ML-DFT-r2SCAN gives the hafnium rhodium oxide Hf₈Rh₂O (C2/m) an imaginary part of the interband dielectric function at 0.75 eV of 48. ML-DFT-HSE06 predicts that the (110) Na₂Cu₂TeO₆ surface (C2/m) (from the bulk band edges) has an electron affinity χ of 2.7 eV. ML-DFT-r2SCAN predicts that NdTaO₄ (neodymium tantalate) (C2/c) has an effective mass of the hole polaron of 6 m0. ML-r2SCAN shifted to the HSE06 gap gives Li3AuS2 (R32) a RI at 589 nm (polarization ⊥ c) of 2.2. ML-DFT-r2SCAN predicts that the sodium zinc chromium germanide Na₂Zn₃Cr₂Ge₃ (P3) has a resistivity–mean free path product (ρλ) of 47 ×10⁻¹⁶ Ω m². ML-DFT-r2SCAN predicts that Co3InTe (Pmmn) has a real part of the dielectric constant at a wavelength of 633 nm of -1. ML-DFT-r2SCAN predicts that BaMnNi₂ intermetallic (P6₃/mmc) has a largest local moment of 3.8 μB. ML-r2SCAN+rVV10 predicts that Si₃As₂Se₃ (Cmc2₁) (300 K) has a 50% thermal conductivity accumulation frequency of 45 cm-1. ML-DFT-r2SCAN predicts that SrCu₂Zn₆ intermetallic (Immm) has a reflectance at 550 nm of 74 %. ML-r2SCAN+rVV10 with HSE06 band edges predicts that cubic MgSe(100) covered by rhombohedral KNdS₂(0001) (remark: 4f levels left out) has a conduction band step from MgSe to KNdS₂ of 2.6 eV. ML-DFT-r2SCAN predicts that Ba₂SrZrNb₂CuSb₆ (C2/m) has an E_coh per atom of 4.1 eV per atom. ML-DFT-r2SCAN gives the lithium yttrium manganese fluoride Li₂Y₂Mn₃F₁₄ (P312) an in-plane (ab) hole effective mass of 24 m0.